Machine-learning estimates, not calculations

Compound  Theory  Work of separation [J/m²]
CsCl-type ThTe(110) deposited on orthorhombic V6Si5(110)  ML-predicted r2SCAN+rVV10  2.2